Estimated by a model fitted to DFT

3C-SiC (space group F-43m), nearest-neighbour pair of Hf substituting for Si and O at a site normally held by C / estimated HSE06 / binding energy of the neutral pair: 1.38 eV